Machine-learned estimates follow: all values approximate what the named method would give, and none is a calculation or measurement. Some random noise has been added.

The interstitial binding energy (relative to the existing neutral cluster and a distant neutral interstitial, positive if bound) obtained with ML-estimated HSE06 hybrid DFT for interstitial Ti held at the Ge2V cluster in diamond cubic Si (Fd-3m) is 3.16 eV.
The segregation energy obtained with ML-estimated r2SCAN meta-GGA for Be on the Ge sublattice at an interface site in the a-La2O3/Ge(001) stack (remark: an idealized interface; a learned potential made the glass) is about -1.9 eV.
The ML-estimated HSE06 hybrid DFT number for the pair binding energy for neutral pair from neutral constituents (positive if bound) of the bromine-fluorine pair (Br_O–Fᵢ) in bixbyite indium(III) oxide is about 1.7 eV.
Note that the ML-estimated r2SCAN meta-GGA interfacial segregation energy for interstitial F at the interface of Si(110) with an overlayer of Be (remark: an idealized interface) is about -1.9 eV.
The table lists the ML-estimated HSE06 hybrid DFT binding energy (positive if they attract) (between neutral defects) for the Sb$_\text{Si}$–Y$_\text{Si}$ complex in zinc-blende Si$_{0.5}$Ge$_{0.5}$ (modeled as an ordered alloy) as about 1.58 eV.
Q: What is the ML-estimated r2SCAN meta-GGA segregation energy (minimum dopant energy over interface sites minus its energy within the semiconductor) for an interstitial Cu atom at the buried interface of Yb3Ge5-covered Si(111) (remark: an idealized interface)? A: about -1.20 eV.
Based on ML-estimated HSE06 hybrid DFT, the complex binding energy (positive means attraction) for neutral pair from neutral constituents for C_O–W_i in θ-aluminium oxide is estimated at about 5.7 eV.
Applied to the complex formed by barium on a lattice site and rhenium on a lattice site in silicon (Si), ML-estimated HSE06 hybrid DFT gives the binding energy Eb for neutral pair from neutral constituents (isolated defects minus complex) as 2.5 eV.
For a substitutional La impurity adjacent to Ni in an interstitial position (La_Si–Niᵢ) in Si, the binding energy (neutral pair from neutral constituents, > 0 is attractive) expected from ML-estimated HSE06 hybrid DFT is 2.2 eV.
The relaxed interfacial work of separation for spinel-structured MgAl2O4(001) covered first with H at a dose of 1.0e15 cm^-2 and then with RuAl(110) (remark: not checked against measurements), according to ML-estimated r2SCAN meta-GGA, is 0.26 J/m².
In the ML-estimated r2SCAN meta-GGA description of Rh(111) bonded to ZrO2(-111) (baddeleyite type) with an amount of Al equivalent to 0.45 ML in between (remark: not checked against measurements), the relaxed work of separation (cost per unit area of detaching the film, with the impurity on the more favourable face) is 1.23 J/m².
For substitutional Se at the PtGe/Si(001) interface (remark: an idealized interface), we find the ML-estimated r2SCAN meta-GGA bulk-to-interface segregation energy to be -1.83 eV.
ML-estimated r²SCAN+rVV10 interfacial work of separation (both surfaces relaxed, impurity retained by the one that binds it more strongly) for Os(0001)/CrB-structured VB(111) with 0.75 ML of Mn between film and substrate (remark: this method has passed no lab check, and failed one on pairs that react): 6.11 J/m².
The ML-estimated r2SCAN meta-GGA data give the relaxed film-substrate work of separation for CrB-structured VB(111) coated with Pd(111), with an amount of Al equivalent to 0.75 ML at the boundary (remark: not checked against measurements) as 2.61 J/m².
If you need the relaxed separation work for RuAl(110) deposited over B at an areal density of 9.4 nm^-2 on ruthenium diboride-structured RuB2(210) (remark: not checked against measurements), ML-estimated r2SCAN meta-GGA gives 3.07 J/m².
System: Y on Si's site next to interstitial W in diamond cubic Si (Fd-3m); functional: ML-estimated HSE06 hybrid DFT; binding energy Eb (neutral defects, positive if bound): 2.5 eV.
Method: ML-estimated r2SCAN meta-GGA; property: work of separation (relaxed separated slabs minus the joined interface, per unit area, with the impurity on its preferred side); structure: Ir(111) bonded to Sr-ended orthorhombic perovskite-structured SrHfO3(010) with 4.0e14 atoms/cm² of S in between (remark: not checked against measurements); value: 0.3 J/m².
If you need the interfacial work of separation for the Bi(0001)/ruthenium diboride-structured OsB2(110) interface after the addition of Si at 0.57 monolayer coverage (remark: this method has passed no lab check, and failed one on pairs that react), ML-estimated r²SCAN+rVV10 gives 0.8 J/m².
